Neural-network predictions for materials that may not exist (not calculations).

a-Sn0.86Ga0.07Ge0.07O1.965 / ML-r2SCAN+rVV10 (remark: a learned potential made the glass) / Young modulus: 125 GPa
a-As32S17Se51 / ML-r2SCAN+rVV10 (remark: a learned potential made the glass) / Young modulus: 14 GPa
a-Ge17Se58Te25 / ML-r2SCAN+rVV10 (remark: a learned potential made the glass) / Young modulus: 15 GPa
a-Si0.54Al0.32B0.14O1.77 / ML-r2SCAN+rVV10 (remark: a learned potential made the glass) / Young modulus: 70 GPa